Approximate values from a learned model for possibly hypothetical materials (not calculations).

With ML-r²SCAN, we obtain for Pd7SrSb2Si2 (space group #12) a reflectance (550 nm) of 53.4 %.
Calculations on NiIn2Ba6 (space group #12) with ML-r²SCAN yield a reflectance (550 nm) of 48.3 %.
Calculations on MgPdPtMn (space group F-43m) with ML-r²SCAN yield a reflectance (550 nm) of 54.2 %.
Calculations on Zn3Au4Ag (space group #123) with ML-r²SCAN yield a reflectance (550 nm) of 73.0 %.
Calculations on BaScGa4 (space group P6/mmm) with ML-r²SCAN yield a reflectance (550 nm) of 47.5 %.
With ML-r²SCAN, we obtain for Al8CoMg2 (space group #123) a reflectance (550 nm) of 73.1 %.
Calculations on ScPd3Zn2 (space group P6/mmm) with ML-r²SCAN yield a reflectance (550 nm) of 59.6 %.
Calculations on Zn4V2HfCa3 (space group #12) with ML-r²SCAN yield a reflectance (550 nm) of 55.1 %.
Calculations on Pt2Ir4Rh3 (space group #12) with ML-r²SCAN yield a reflectance (550 nm) of 79.1 %.
Calculations on CsMg3Rh4Ba2 (space group #115) with ML-r²SCAN yield a reflectance (550 nm) of 50.5 %.
With ML-r²SCAN, we obtain for Pd5TiAs2 (space group #71) a reflectance (550 nm) of 55.1 %.
Calculations on Ga2ZnMg8 (space group #12) with ML-r²SCAN yield a reflectance (550 nm) of 78.5 %.
Calculations on La2Cu6SbMoO5 (space group #123) with ML-r²SCAN yield a reflectance (550 nm) of 34.5 %.
Calculations on InTa4Sc3 (space group #20) with ML-r²SCAN yield a reflectance (550 nm) of 52.6 %.
With ML-r²SCAN, we obtain for Cr6SbS8 (space group #148) a reflectance (550 nm) of 38.2 %.
With ML-r²SCAN, we obtain for GaCuIrMg3Y3 (space group #174) a reflectance (550 nm) of 61.0 %.
Calculations on Rh6VSb (space group #123) with ML-r²SCAN yield a reflectance (550 nm) of 71.7 %.
Calculations on AlSc3C (space group #74) with ML-r²SCAN yield a reflectance (550 nm) of 47.5 %.
Calculations on Fe2RhZr (space group #139) with ML-r²SCAN yield a reflectance (550 nm) of 55.9 %.
Calculations on In5NiMg4 (space group #123) with ML-r²SCAN yield a reflectance (550 nm) of 76.4 %.
With ML-r²SCAN, we obtain for Sn3CuSr2 (space group #8) a reflectance (550 nm) of 53.7 %.
Calculations on Al3Fe2Si2Au (space group #139) with ML-r²SCAN yield a reflectance (550 nm) of 48.1 %.
Calculations on Sr2FeNiPdAu2 (space group P3m1) with ML-r²SCAN yield a reflectance (550 nm) of 49.9 %.
Calculations on Cu4Sr3Si4 (space group #12) with ML-r²SCAN yield a reflectance (550 nm) of 47.8 %.
With ML-r²SCAN, we obtain for Ag2Sr3 (space group #148) a reflectance (550 nm) of 66.6 %.
Calculations on GaAu2Ba6 (space group #12) with ML-r²SCAN yield a reflectance (550 nm) of 54.9 %.
With ML-r²SCAN, we obtain for CrInS2 (space group #194) a reflectance (550 nm) of 36.3 %.
With ML-r²SCAN, we obtain for PtBaAsF (space group #129) a reflectance (550 nm) of 28.8 %.
With ML-r²SCAN, we obtain for InPd4Li (space group #12) a reflectance (550 nm) of 58.1 %.
With ML-r²SCAN, we obtain for VRu4Y2B4 (space group #115) a reflectance (550 nm) of 48.4 %.
Calculations on TaMn5 (space group #65) with ML-r²SCAN yield a reflectance (550 nm) of 52.1 %.
Calculations on Pt3Pd2Zn16Y3 (space group #139) with ML-r²SCAN yield a reflectance (550 nm) of 59.8 %.